Read every value below as a machine-learned estimate of what the stated method would give, not as a calculation or measurement. Some random noise has been added.

What does estimated HSE06 give for the interstitial binding energy (relative to the existing neutral cluster and a distant neutral interstitial, positive if bound) of the Mo_i defect trapped by the Bi2V complex in Ge? about 1.4 eV.
The neutral complex binding energy that estimated HSE06 assigns to Zr at an interstitial site immediately neighbouring the O interstitial in Si is 0.70 eV.
The predicted complex binding energy (sum of the two neutral formation energies minus that of the neutral pair) for substitutional P on the O site immediately neighbouring Na at an interstitial site in rutile GeO2, using estimated HSE06, is 1.2 eV.
If estimated HSE06 is used for the nearest-neighbour configuration of the Cr-on-Si substitution and interstitial Pt in zircon, ZrSiO4, the resulting binding energy (drop in energy from two distant neutral defects to one neutral pair) is 5.0 eV.
For an interstitial Al atom in the first coordination shell of interstitial Pd in 3C-SiC, estimated HSE06 gives the binding energy (neutral pair relative to its separate neutral parts, positive if bound) as 2.4 eV.
